Properties predicted by machine learning for materials that may not exist (not first-principles results)

| crystal | space group | system | functional | result |
|---|---|---|---|---|
| ScZnCH | #81 | at T = 300 K | ML-r2SCAN meta-GGA | isotopically pure lattice thermal conductivity 8.8 W/m-K |
| AgHg2AlS4 | I-42m | temperature: 300 | ML-r2SCAN meta-GGA | average LTC at 300 K excluding isotope scattering, from r2SCAN Boltzmann transport calculations 0.46 W/m-K |
| VPoB2As2O8 | #36 | at T = 300 K | ML-r2SCAN+U | isotopically pure lattice thermal conductivity 4.0 W/m-K |
| CaZrV2O8 | I-4m2 | at 300 K | ML-r2SCAN meta-GGA | isotopically pure lattice thermal conductivity 5.6 W/m-K |
| Sc3Co2Cu3Rh4Se14 | P-1 | at 300 K | ML-r2SCAN meta-GGA | isotopically pure lattice thermal conductivity 2.55 W/m-K |
| Ba2CaGa2As4 | #19 | at T = 300 K | ML-r2SCAN+rVV10 | isotopically pure lattice thermal conductivity 1.47 W/m-K |
| Zn2(OH)3Br | C2/m | at 300 K | ML-r2SCAN+U | isotopically pure lattice thermal conductivity 2.82 W/m-K |
| Na2Co(PO4)F | #176 | at T = 300 K | ML-r2SCAN+U | isotopically pure lattice thermal conductivity 1.49 W/m-K |
| MgSrZn2O4 | I-42m | at 300 K | ML-r2SCAN meta-GGA | isotopically pure lattice thermal conductivity 7.4 W/m-K |
| lanthanum diphosphide | #14 | at T = 300 K | ML-r2SCAN+rVV10 | isotopically pure lattice thermal conductivity 5.7 W/m-K |
| Sc8PdO14 | #6 | - | ML-r2SCAN meta-GGA | average LTC at 300 K excluding isotope scattering, from r2SCAN Boltzmann transport calculations 4.9 W/m-K |
| Ca5Si2As6 | C2/c | - | ML-r2SCAN meta-GGA | average LTC at 300 K excluding isotope scattering, from r2SCAN Boltzmann transport calculations 1.41 W/m-K |
| K2LiGa2P3 | #5 | at T = 300 K | ML-r2SCAN meta-GGA | isotopically pure lattice thermal conductivity 2.55 W/m-K |
| BeGa2C2 | #68 | temperature: 300 | ML-r2SCAN+rVV10 | average LTC at 300 K excluding isotope scattering, from r2SCAN Boltzmann transport calculations 20.5 W/m-K |
| Y2Se2S | #36 | temperature: 300 | ML-r2SCAN+rVV10 | average LTC at 300 K excluding isotope scattering, from r2SCAN Boltzmann transport calculations 2.61 W/m-K |
| B4TeO8 | #12 | - | ML-r2SCAN meta-GGA | average LTC at 300 K excluding isotope scattering, from r2SCAN Boltzmann transport calculations 10.3 W/m-K |